Surrogate-model predictions

crystal, functional, remark, interface separation energy [J m-2]
WN(10-12) deposited on ZrSi2(021), estimated r²SCAN+rVV10, -, 3.89
Nb2GaC(0001) deposited on Zr2InN(0001), estimated r²SCAN+rVV10, -, 4.29
CuAl(10-1) deposited on SrUO4(01-12), estimated r²SCAN+rVV10, this method failed a lab check: work of separation, 1.67
RbTbS2(10-14) deposited on polar orthorhombic ZrO2(210), estimated r²SCAN+rVV10, -, 1.12
β-Co(110) deposited on BaPbO3(121), estimated r²SCAN+rVV10, this method failed a lab check: work of separation, 3.19
Fm-3m RbBr(100) on R-3m MgCN2(01-12), estimated r²SCAN+rVV10, -, 0.4
RuAl(100) deposited on YSi(001), estimated r²SCAN+rVV10, -, 4.61
Cu2SiS3(010) deposited on Bi2GeTe4(0001), estimated r²SCAN+rVV10, -, 0.26